According to ML-r2SCAN with HSE06 band edges, Yb3Ge5/F-terminated diamond(111) (remark: this method failed a lab check) has an n-type barrier height of 0.71 eV.
According to ML-r2SCAN with HSE06 band edges, LaS/Ga2AsP(001) (remark: this method failed a lab check) has an n-type barrier height of 1.18 eV.
According to ML-r2SCAN with HSE06 band edges, ScNi2Ga/4H-SiC(000-1) (remark: this method failed a lab check) has an n-type barrier height of 1.08 eV.
According to ML-r2SCAN with HSE06 band edges, ZrAl3/Ge(111) (remark: this method failed a lab check) has an n-type barrier height of 0.51 eV.
At the ML-r2SCAN with HSE06 band edges level, PtSi/GaN(0001) (remark: this method failed a lab check) shows an n-type barrier height of 1.06 eV.
At the ML-r2SCAN with HSE06 band edges level, YRh/Si(111), with interfacial Pd (remark: this method failed a lab check) shows an n-type barrier height of 0.40 eV.
According to ML-r2SCAN with HSE06 band edges, Lu5Si3/Si(110), with interfacial As (remark: this method failed a lab check) has an n-type barrier height of 0.27 eV.
At the ML-r2SCAN with HSE06 band edges level, Ti2Cu3/Si(110), with interfacial Zn (remark: this method failed a lab check) shows an n-type barrier height of 0.40 eV.
At the ML-r2SCAN with HSE06 band edges level, VIr/c-BN(001) (remark: this method failed a lab check) shows an n-type barrier height of 3.39 eV.
According to ML-r2SCAN with HSE06 band edges, LaIr5/AlGaAs2(110) (remark: this method failed a lab check) has an n-type barrier height of 0.83 eV.
According to ML-r2SCAN with HSE06 band edges, WNi4/Si(110), with interfacial Te (remark: this method failed a lab check) has an n-type barrier height of 0.36 eV.
According to ML-r2SCAN with HSE06 band edges, NbGe2 on diamond(001) (remark: this method failed a lab check) has an n-type barrier height of 4.18 eV.
According to ML-r2SCAN with HSE06 band edges, CaAu5/AlN(000-1) (remark: this method failed a lab check) has an n-type barrier height of 2.54 eV.
At the ML-r2SCAN with HSE06 band edges level, Er2Pt on AlN(000-1) (remark: this method failed a lab check; 4f levels left out) shows an n-type barrier height of 2.03 eV.
At the ML-r2SCAN with HSE06 band edges level, IrSi/ZnO(0001) (remark: this method failed a lab check) shows an n-type barrier height of -0.50 eV.
At the ML-r2SCAN with HSE06 band edges level, ScNiSi/Ga2AsSb(001) (remark: this method failed a lab check) shows an n-type barrier height of -0.03 eV.
According to ML-r2SCAN with HSE06 band edges, CoSi on GaN(0001) (remark: this method failed a lab check) has an n-type barrier height of 0.77 eV.
At the ML-r2SCAN with HSE06 band edges level, Ti3AlC2/AlN(0001) (remark: this method failed a lab check) shows an n-type barrier height of 3.29 eV.
At the ML-r2SCAN with HSE06 band edges level, VPt2/InGaP2(001) (remark: this method failed a lab check) shows an n-type barrier height of 0.85 eV.
According to ML-r2SCAN with HSE06 band edges, VCoSi on diamond(111) (remark: this method failed a lab check) has an n-type barrier height of 4.05 eV.
According to ML-r2SCAN with HSE06 band edges, Ni3B/Si(100), with interfacial P (remark: this method failed a lab check) has an n-type barrier height of 0.46 eV.
According to ML-r2SCAN with HSE06 band edges, HfRu/α-Ga2O3(11-20) (remark: this method failed a lab check) has an n-type barrier height of 0.37 eV.
According to ML-r2SCAN with HSE06 band edges, TaNi2/Si(110) (remark: this method failed a lab check) has an n-type barrier height of 0.52 eV.
At the ML-r2SCAN with HSE06 band edges level, ScZn/β-Ga2O3(-201) (remark: this method failed a lab check) shows an n-type barrier height of -0.32 eV.
At the ML-r2SCAN with HSE06 band edges level, NbGe2/O-terminated diamond(100) (remark: this method failed a lab check) shows an n-type barrier height of 3.43 eV.
At the ML-r2SCAN with HSE06 band edges level, ZrNi2Si2/GaN(000-1) (remark: this method failed a lab check) shows an n-type barrier height of 0.24 eV.
At the ML-r2SCAN with HSE06 band edges level, VPt3 on H-terminated diamond(110) (remark: this method failed a lab check) shows an n-type barrier height of 4.91 eV.
According to ML-r2SCAN with HSE06 band edges, Sc3Si5/GaN(0001) (remark: this method failed a lab check) has an n-type barrier height of 0.73 eV.
According to ML-r2SCAN with HSE06 band edges, Re2P/Ge(111) (remark: this method failed a lab check) has an n-type barrier height of 0.61 eV.
At the ML-r2SCAN with HSE06 band edges level, VGe2/Si(111), with interfacial Sr (remark: this method failed a lab check) shows an n-type barrier height of 0.35 eV.
According to ML-r2SCAN with HSE06 band edges, Rh3Se8/4H-SiC(0001) (remark: this method failed a lab check) has an n-type barrier height of 0.76 eV.
According to ML-r2SCAN with HSE06 band edges, Y/4H-SiC(0001) (remark: this method failed a lab check) has an n-type barrier height of 1.11 eV.